Machine-learning estimates, not calculations

Within estimated r2SCAN+rVV10, fcc Pt(100)/cubic SnTe(100) (remark: this method failed a lab check: work of separation) is found to have an interface separation energy of 2.59 J/m2.

monoclinic Ti8Se3(20-1)/hexagonal NbN(10-10) was studied in estimated r2SCAN+rVV10, where its interface separation energy equals 4.12 J/m2.